# Properties predicted by machine learning (not calculations)

[ML-r²SCAN+rVV10 with HSE06 band edges] rhombohedral Ca₂AsI(0001)/rhombohedral KSmS₂(101̄4) interface (remark: 4f levels left out): band offset VBM(Ca₂AsI) − VBM(KSmS₂) = 0.4 eV
[ML-r²SCAN+rVV10 with HSE06 band edges] cubic ZnS(110)/cubic BaSnO₃(110) interface: band offset VBM(ZnS) − VBM(BaSnO₃) = 1.9 eV
[ML-r²SCAN+rVV10 with HSE06 band edges] rock-salt KF(100)/antiperovskite Na₃OCl(100) interface: band offset VBM(KF) − VBM(Na₃OCl) = -3.8 eV
[ML-r²SCAN+rVV10 with HSE06 band edges] cubic NaBr(100)/tetragonal BaTe₃(001) interface: band offset VBM(NaBr) − VBM(BaTe₃) = -0.8 eV
[ML-r²SCAN+rVV10 with HSE06 band edges] orthorhombic Rb₂PtS₂(001)/cubic BaSnO₃(100) interface: band offset VBM(Rb₂PtS₂) − VBM(BaSnO₃) = 2.0 eV
[ML-r²SCAN+rVV10 with HSE06 band edges] trigonal GeO₂(101̄1)/trigonal CaIr₂P₂(0001) interface: band offset VBM(GeO₂) − VBM(CaIr₂P₂) = -4.1 eV
[ML-r²SCAN+rVV10 with HSE06 band edges] hexagonal CdS(101̄0)/monoclinic Lu₂SiO₅(101̄) interface, lattice match 2: band offset VBM(CdS) − VBM(Lu₂SiO₅) = 1.8 eV
[ML-r²SCAN+rVV10 with HSE06 band edges] P63mc ZnS(10-10) on R-3m GeSb2Te4(0001): band offset VBM(ZnS) − VBM(GeSb₂Te₄) = -1.4 eV
[ML-r²SCAN+rVV10 with HSE06 band edges] orthorhombic AlGaN₂(100) [wurtzite (11-20)]/orthorhombic BaZnOS(001) interface, lattice match 2: band offset VBM(AlGaN₂) − VBM(BaZnOS) = -0.8 eV
[ML-r²SCAN+rVV10 with HSE06 band edges] trigonal HfS₂(0001)/scheelite-type HfGeO₄(001) interface: band offset VBM(HfS₂) − VBM(HfGeO₄) = 2.1 eV
[ML-r²SCAN+rVV10 with HSE06 band edges] rock-salt MgO(100)/orthorhombic Bi₂GeO₅(100) interface: band offset VBM(MgO) − VBM(Bi₂GeO₅) = 0.4 eV
[ML-r²SCAN+rVV10 with HSE06 band edges] P63/mmc Al5C3N(0001) on Fd-3m Si(100), fit 2: band offset VBM(Al₅C₃N) − VBM(Si) = -1.1 eV
[ML-r²SCAN+rVV10 with HSE06 band edges] β-SiB₃(110)/cubic InSb(100) interface: band offset VBM(SiB₃) − VBM(InSb) = -1.0 eV
[ML-r²SCAN+rVV10 with HSE06 band edges] I-42d AgInS2(103) on Fm-3m CrN(100): band offset VBM(AgInS₂) − VBM(CrN) = -0.1 eV
[ML-r²SCAN+rVV10 with HSE06 band edges] cubic SrN₂O₆(110)/β-In₂S₃(001) interface: band offset VBM(SrN₂O₆) − VBM(In₂S₃) = -2.9 eV
[ML-r²SCAN+rVV10 with HSE06 band edges] F-43m AlSb(100) on P-421m BaS3(001): band offset VBM(AlSb) − VBM(BaS₃) = 1.1 eV
[ML-r²SCAN+rVV10 with HSE06 band edges] rock-salt LiF(100)/tetragonal PbTiO₃(100) interface: band offset VBM(LiF) − VBM(PbTiO₃) = -3.8 eV
[ML-r²SCAN+rVV10 with HSE06 band edges] tetragonal PrOI(001)/monoclinic V₂O₅(001) interface (remark: 4f levels left out): band offset VBM(PrOI) − VBM(V₂O₅) = 2.3 eV
[ML-r²SCAN+rVV10 with HSE06 band edges] F-43m BAs(111)A on P63/mmc CaIn2P2(10-10): band offset VBM(BAs) − VBM(CaIn₂P₂) = -0.8 eV
[ML-r²SCAN+rVV10 with HSE06 band edges] Pbcm CaNb2O4(100) on R3m ZrCl2(0001), fit 2: band offset VBM(CaNb₂O₄) − VBM(ZrCl₂) = 0.4 eV
[ML-r²SCAN+rVV10 with HSE06 band edges] orthorhombic RuAs₂(101)/α-Bi₂Ti₄O₁₁(100) interface: band offset VBM(RuAs₂) − VBM(Bi₂Ti₄O₁₁) = 2.5 eV
[ML-r²SCAN+rVV10 with HSE06 band edges] cubic Li₂S(111)/hexagonal ScAl₃C₃(0001) interface: band offset VBM(Li₂S) − VBM(ScAl₃C₃) = -3.2 eV
[ML-r²SCAN+rVV10 with HSE06 band edges] trigonal AgScSe₂(101̄0)/trigonal GeO₂(101̄1) interface: band offset VBM(AgScSe₂) − VBM(GeO₂) = 3.9 eV
[ML-r²SCAN+rVV10 with HSE06 band edges] P3121 AlAsO4(0001) on Pnma PbCl2(001): band offset VBM(AlAsO₄) − VBM(PbCl₂) = -1.4 eV